Surrogate-model predictions

Calculations on the L12 ThRh3(100)/B2 HoMg(100) interface with ML-predicted r2SCAN+rVV10 yield a work of interfacial separation of 4.2 J/m2.
With ML-predicted r2SCAN+rVV10, we obtain for P41212 TeO2(101) on P2/c MgWO4(010) a work of interfacial separation of 0.6 J/m2.
With ML-predicted r2SCAN+rVV10, we obtain for the bcc Na(100)/cubic NdB6(111) interface a work of interfacial separation of 0.8 J/m2.
With ML-predicted r2SCAN+rVV10, we obtain for I4/mmm SrGa4(112) on Ima2 Ba2In2O5(100) (remark: this method failed a lab check: work of separation) a work of interfacial separation of 2.4 J/m2.